| Crystal | Space group | Theory | Remark | Result |
|---|---|---|---|---|
| Au12 Ca3 Fe2 Y5 | Cmce | ML-r2SCAN | - | modulus of rigidity (G) 28.2 GPa |
| anti-ThCr2Si2-type La2BiO2(103) on top of hexagonal LaSeF(10-10) | - | ML-r2SCAN+rVV10 | this method failed a lab check | work of separation per unit area 0.89 J/m2 |
| Fe1 K1 O2 | I-42d | ML-r2SCAN+U and HSE06 | - | ε∞ 3.33 |
| (021) Fe1 Mn1 Sn1 surface | Cmcm | ML-r2SCAN | - | work function Φ 4.21 eV |
| Pb(001) on Mo-ended SrMoO3(001) (cubic perovskite structure) | - | ML-r2SCAN+rVV10 | this method failed a lab check | interface separation energy 0.91 J/m2 |
| (10-11) C2 Mn3 surface | R-3c | ML-r2SCAN | - | DFT-r2SCAN adsorption energy of atomic oxygen -0.43 eV |
| Al1 Ir1 O3 | P-6m2 | ML-r2SCAN, quasi-harmonic to first order | - | αV/3 at 300 K (r2SCAN) 4.3 ppm/°C |
| In0.25Ga0.75As0.25Sb0.75/InAs1−xPx (x = 0.875), coherently strained to (001)-oriented GaSb | - | ML-HSE06 with spin–orbit coupling | this method failed a lab check | band offset VBM(In0.25Ga0.75As0.25Sb0.75) − VBM(InAs0.125P0.875) 0.68 eV |